Surrogate-model predictions

Q: What does ML-HSE06 give for the 1NN complex of Zr at a site normally held by Zn with a single C atom replacing Zn in zinc-blende ZnS?
A: The binding energy for all-neutral constituents is 1.26 eV.

Task: estimate the ML-HSE06 result for mobile interstitial Cu with charge 0 in HfO2 (monoclinic).
Answer: kinetic barrier to long-range diffusion 1.94 eV

Q: What does ML-predicted HSE06 give for Ga on Si's site next to Sr on Si's site in low quartz (SiO2)?
A: The complex binding energy, Ga_Si(0) + Sr_Si(+1) → Ga_Si–Sr_Si(+1) is 1.9 eV.

Q: What does ML-HSE06 give for a nearest-neighbor pair of titanium at a molybdenum site and substitutional titanium on the molybdenum sublattice in bulk 2H-MoS2 (remark: shallow levels aren't counted)?
A: The transition level above valence band (-1/-2) is 0.51 eV.